The room-temperature ML-estimated bandgap of MnAsS is 1.5 electron-volts.
Under ambient conditions, CeZr0.0088Sc0.8712Sb has an ML-estimated thermal conductivity of 6.4 W/(m K).
Exercise 4. Use the fact that the ML-estimated fundamental gap of AgGaSnSe$_{4}$ is 1.58 eV.
Rb$_{3}$V$_{4}$AgH$_{2}$O$_{13}$ sample notes — ML-estimated bulk modulus B should be 38.5 gigapascals.
Properties of Cr2H14As4Se2C6O7
ML-estimated volume per atom: 12.5 Å³
Yes — the room-temperature ML-estimated formation enthalpy of Rb$_{3}$YbBr$_{6}$ is -2.14 eV/atom.
Among its properties, AgAlSeO has an ML-estimated bandgap of 2.5 eV.
Figure 3. Structure of Hf$_{0.7}$Ti$_{0.3}$B$_{1.97}$, whose ML-estimated elastic constant C11 is 649 GPa.
GdV6Si6 [P6/mmm] has an ML-estimated out-of-plane lattice constant of approximately 15.23 ångströms.
C$_{8}$Cs$_{2}$Cl$_{4}$Na$_{2}$O$_{6}$Pb possesses an ML-estimated volume per atom of 18.92 Å³/atom.
Answer: the room-temperature ML-estimated energy gap of CaCo$_{2}$Ag$_{2}$B$_{2}$O$_{8}$ is 1.6 eV.
SrSmBr5    ML-estimated heat of formation    -2.37 eV per atom
The ML-estimated bandgap associated with CsBa0.94Mg0.06AsS4 is 3.06 electron volts.
The room-temperature ML-estimated elastic stiffness constant C44 of Fm$\bar{3}$m Ag$_{0.97}$Cl$_{0.03}$ comes to 41.9 GPa.
Re: ML-estimated volume per atom of RbLiH$_{4}$PdO$_{5}$
It's 11.3 Å³ per atom.
"Ba$_{5}$Re$_{3}$ClO$_{15}$ (P6$_{3}$cm)","ML-estimated lattice constant a","9.29 angstroms"